# Machine-learning estimates for possibly hypothetical materials (not calculations)

ML-r2SCAN with HSE06 band edges predicts that C incorporated on the As sublattice (C_As) in AsB6 (R-3m, rhombohedral) (defect formation energy minimized over growth conditions) (remark: further charges may be stable) has a formation energy (E_F = E_g/2) of 1.13 eV. ML-r2SCAN with HSE06 band edges predicts that O incorporated on the P sublattice (O_P) in BeP4Si2Zn (I-4, tetragonal) (defect formation energy minimized over growth conditions) (remark: further charges may be stable) has a formation energy (E_F = E_g/2) of 2.74 eV. ML-r2SCAN+rVV10 with HSE06 band edges predicts that a H interstitial defect (H_i) in Cl12F6Mn4Sn2Zn3 (P-1, triclinic) (defect formation energy minimized over growth conditions) (remark: further charges may be stable) has a formation energy (E_F = E_g/2) of 1.69 eV. ML-r2SCAN with HSE06 band edges predicts that a H interstitial defect (H_i) in antiferroelectric O3PbZr (defect formation energy minimized over growth conditions) (remark: further charges may be stable) has a formation energy (E_F = E_g/2) of 0.72 eV.